Estimated by a model fitted to DFT

ML-estimated r2SCAN+rVV10 gives the hexagonal Ti2InN (0001)/cubic ScPt3 (111) interface a work of separation per unit area of 4.96 J/m2.
ML-estimated r2SCAN+rVV10 predicts that I-42d SiO2(001) on P2/c ScTaO4(110) has a work of separation per unit area of 2.04 J/m2.
ML-estimated r2SCAN+rVV10 gives P6/mmm YCu5(11-21) on C2/c Cu6Sn5(110) a work of separation per unit area of 2.54 J/m2.
ML-estimated r2SCAN+rVV10 predicts that N-ended ε-Fe2N-type ditantalum nitride (−12−11) with a ruthenium aluminide (110) overlayer (remark: this method has passed no lab check, and failed one on pairs that react) has an interface separation energy of 3.98 J/m2.
ML-estimated r2SCAN+rVV10 predicts that Pm-3m ScAl3(111) on Fm-3m NdSe(100) has a work of separation per unit area of 1.4 J/m2.
ML-estimated r2SCAN+rVV10 gives the cubic lanthanum tristannide (100)/orthorhombic titanium monosilicide (001) interface a work of separation per unit area of 1.88 J/m2.
ML-estimated r2SCAN+rVV10 predicts that the D022 NbGa3 (112)/tetragonal Ta2Se (001) interface has a work of separation per unit area of 0.74 J/m2.
ML-estimated r2SCAN+rVV10 gives the tetragonal tantalum phosphide (103)/fluorite-type nickel disilicide (110) interface a work of separation per unit area of 1.77 J/m2.
ML-estimated r2SCAN+rVV10 gives the tetragonal digallium pentatelluride (121)/tetragonal Rb2HgO2 (001) interface a work of separation per unit area of 0.28 J/m2.
ML-estimated r2SCAN+rVV10 predicts that C-ended tungsten carbide-type tungsten carbide (0001) with an yttrium (0001) overlayer (remark: this method has passed no lab check, and failed one on pairs that react) has an interface separation energy of 6.24 J/m2.
ML-estimated r2SCAN+rVV10 predicts that the tantalum nitride (10-11) [P-62m]/tetragonal Ga2AsP (100) [zincblende (110)] interface (remark: this method failed a lab check: work of separation) has a work of separation per unit area of 1.84 J/m2.
ML-estimated r2SCAN+rVV10 predicts that the cubic dititanium carbide (111)/rhombohedral PtTe (0001) interface has a work of separation per unit area of 2.83 J/m2.